| crystal | symmetry | functional | remark | result |
|---|---|---|---|---|
| Co6LaLiSi2B4 | I4/mmm, no. 139 | ML-r2SCAN | - | bulk modulus 158 GPa |
| amorphous W0.59Co0.14B0.27 alloy | - | ML-r2SCAN | a learned potential made the glass | gravimetric density 15.85 g cm⁻³ |